{"compound": "Fm-3m PbS(111) on Pnma CaTiO3(010)", "method": "ML-r2SCAN+rVV10 with HSE06 band edges", "hole barrier from PbS into CaTiO₃ [eV]": 3.04}
{"compound": "amorphous As33Sn29Zn26Si12 oxide", "method": "ML-r2SCAN+rVV10", "remark": "a learned potential made the glass", "formation energy [eV atom⁻¹]": -1.82}
{"compound": "tetragonal Al₂TeSe₄", "space_group": "No. 87", "method": "ML-r2SCAN+rVV10", "G-modulus [GPa]": 23.4}
{"compound": "orthorhombic calcium yttrium phosphide (CaYP₂)", "space_group": "No. 38", "method": "ML-r²SCAN", "formation energy [eV atom⁻¹]": -1.44}
{"compound": "monoclinic ordered Ba₀.₅Ca₀.₅SnO₃", "space_group": "No. 8", "system": "substitutional Sb impurity at the Sn site", "method": "ML-DD-RSH-CAM", "remark": "further charges may be stable", "E(+/0) - E_VBM [eV]": 4.80}
{"compound": "LaVO4", "space_group": "Cmcm", "system": "(112) surface", "method": "ML-r²SCAN", "surface energy σ [J/m2]": 0.57}
{"compound": "amorphous La46Sr29Si25 oxide", "method": "an ML model of a learned potential", "density (d) [g/cm3]": 4.95}
{"compound": "monoclinic BeSiSbP", "space_group": "No. 6", "method": "ML-r²SCAN", "isotropic average of the lattice thermal conductivity tensor at 300 K without isotopic disorder (phonon Boltzmann equation, r2SCAN meta-GGA) [W/m·K]": 54}